Surrogate-model predictions

| Compound | Symmetry | System | Method | Migration barrier [eV] |
|---|---|---|---|---|
| SiC | P63mc | N migration by the interstitial mechanism, 4H, charge +3 | estimated r²SCAN | 1.59 |